# A fitted model's guesses for materials that may not exist

crystal & method & remark & electron barrier height [eV] \\
\hline
Y5Ge3 contact to AlGaN2(000-1) & ML-r2SCAN with HSE06 band edges & this method failed a lab check & 1.98 \\
Ta5B6 contact to c-BN(001) & ML-r2SCAN with HSE06 band edges & this method failed a lab check & 2.97 \\
Rh3Te2 contact to AlN(0001) & ML-r2SCAN with HSE06 band edges & this method failed a lab check & 2.19 \\
RuGa contact to AlSb(001) & ML-r2SCAN with HSE06 band edges & this method failed a lab check & 1.08 \\
MoB on O-terminated diamond(001) & ML-r2SCAN with HSE06 band edges & this method failed a lab check & 3.38 \\
ErS contact to AlP(110) & ML-r2SCAN with HSE06 band edges & this method failed a lab check; 4f levels left out & 0.77 \\
LaSi contact to c-BN(001) & ML-r2SCAN with HSE06 band edges & this method failed a lab check & 3.35 \\
Zr2Cu on β-Ga2O3(-201) & ML-r2SCAN with HSE06 band edges & this method failed a lab check & -0.26 \\
ScAu contact to Ge(001) & ML-r2SCAN with HSE06 band edges & this method failed a lab check & 0.25 \\
ScB2 contact to ZnO(0001) & ML-r2SCAN with HSE06 band edges & this method failed a lab check & -0.48 \\
IrTe2 on diamond(001) & ML-r2SCAN with HSE06 band edges & this method failed a lab check & 4.19 \\
MgRh on InGaP2(110) & ML-r2SCAN with HSE06 band edges & this method failed a lab check & 0.87 \\